F-43m VFeSb(110) on Cmc21 Ag2GeS3(100) by ML-r2SCAN+rVV10 with HSE06 band edges -> conduction band offset of the film with respect to the substrate 0.34 eV
rhombohedral CrGeTe<sub>3</sub>(0001) grown on cubic GaAs(111)B by ML-r2SCAN+rVV10 with HSE06 band edges -> conduction band offset of the film with respect to the substrate -1.25 eV
cubic SrMnO<sub>3</sub>(111) grown on cubic MgSe<sub>2</sub>(100) by ML-r2SCAN+rVV10 with HSE06 band edges -> conduction band offset of the film with respect to the substrate -1.82 eV
cubic CuCl(110) grown on cubic KHgF<sub>3</sub>(110) by ML-r2SCAN+rVV10 with HSE06 band edges -> conduction band offset of the film with respect to the substrate 1.24 eV
orthorhombic PtO<sub>2</sub>(010) grown on cubic Y<sub>2</sub>O<sub>3</sub>(110) by ML-r2SCAN+rVV10 with HSE06 band edges -> conduction band offset of the film with respect to the substrate -2.71 eV
cubic SrS(100) grown on tetragonal Ba<sub>2</sub>ZnN<sub>2</sub>(001) by ML-r2SCAN+rVV10 with HSE06 band edges -> conduction band offset of the film with respect to the substrate 0.82 eV
tetragonal SnO<sub>2</sub>(101) grown on rhombohedral Ba<sub>3</sub>As<sub>2</sub>O<sub>8</sub>(0001) by ML-r2SCAN+rVV10 with HSE06 band edges -> conduction band offset of the film with respect to the substrate -5.08 eV
monoclinic V<sub>2</sub>O<sub>5</sub>(001) grown on orthorhombic GeAsSe(001) by ML-r2SCAN+rVV10 with HSE06 band edges -> conduction band offset of the film with respect to the substrate -1.64 eV